Estimates for ideal, clean interfaces

CoSi(110)/ScTaO4(110) was studied in surrogate r²SCAN+rVV10 (remark: this method failed a lab check: work of separation), where its work of separation equals 1 J m⁻².
Within surrogate r²SCAN+rVV10, AlF3(0001)/KSmS2(0001) is found to have a work of separation of 0.3 J m⁻².
Hf2Si(101)/HfS2(0001) was studied in surrogate r²SCAN+rVV10 (remark: this method failed a lab check: work of separation), where its work of separation equals 1.3 J m⁻².
Ag(111)/CoSn(10-10) was studied in surrogate r²SCAN+rVV10, where its work of separation equals 2.3 J m⁻².
Within surrogate r²SCAN+rVV10, R3m NiS(11-20) on P-3m1 Ta2C(01-11) is found to have a work of separation of 3.1 J m⁻².
Cd(10-10)/NbRuSb(110) was studied in surrogate r²SCAN+rVV10 (remark: this method failed a lab check: work of separation), where its work of separation equals 1.9 J m⁻².
Within surrogate r²SCAN+rVV10, Mo2GaC(0001)/VNi3(112) is found to have a work of separation of 5.5 J m⁻².
Within surrogate r²SCAN+rVV10, CsPbCl3(100)/AgCuS(010) is found to have a work of separation of 0.5 J m⁻².
Within surrogate r²SCAN+rVV10, LaCu2(0001)/NbRu(101) is found to have a work of separation of 3.4 J m⁻².
PtSe2(0001)/Cu3Sn(100) was studied in surrogate r²SCAN+rVV10, where its work of separation equals 0.7 J m⁻².
NbFeSb(110)/Cu2CdSiTe4(110) was studied in surrogate r²SCAN+rVV10, where its work of separation equals 1.6 J m⁻².
YB6(111) with a Re(0001) overlayer was studied in surrogate r²SCAN+rVV10 (remark: this method has passed no lab check, and failed one on pairs that react), where its work of separation equals 3.4 J m⁻².
Pm-3m ScPd3(111) on P6/mmm LaZn5(0001) was studied in surrogate r²SCAN+rVV10, where its work of separation equals 3.4 J m⁻².
P6/mmm YCo5(10-10) on P-31m Ta2N(10-10) was studied in surrogate r²SCAN+rVV10, where its work of separation equals 4.4 J m⁻².
Na2PtO2(011)/AlN(0001)B was studied in surrogate r²SCAN+rVV10, where its work of separation equals 2.2 J m⁻².
P-62m TaN(10-10) on P-6m2 MoP(0001) was studied in surrogate r²SCAN+rVV10, where its work of separation equals 4.8 J m⁻².
Nb2AlC(10-10)/Lu(0001) was studied in surrogate r²SCAN+rVV10, where its work of separation equals 2.6 J m⁻².
Within surrogate r²SCAN+rVV10, TiN(100)/ZrSi2(001) is found to have a work of separation of 1.8 J m⁻².
Ni3P(100)/WSi2(001) was studied in surrogate r²SCAN+rVV10, where its work of separation equals 3.7 J m⁻².
Within surrogate r²SCAN+rVV10, TaNi3(001)/YTaO4(001) (remark: this method failed a lab check: work of separation) is found to have a work of separation of 1.4 J m⁻².
NbIr3(110)/Sr2Ru3O10(100) was studied in surrogate r²SCAN+rVV10, where its work of separation equals 3.1 J m⁻².
β-Co(111)/V(100) was studied in surrogate r²SCAN+rVV10, where its work of separation equals 4.5 J m⁻².
InBi(001)/BaTiF6(01-12) was studied in surrogate r²SCAN+rVV10 (remark: this method failed a lab check: work of separation), where its work of separation equals 0.3 J m⁻².
Ti(0001) on NaF(110) (rock salt structure) was studied in surrogate r²SCAN+rVV10 (remark: this method failed a lab check: a work of adhesion's change between two substrates), where its work of separation equals 1.4 J m⁻².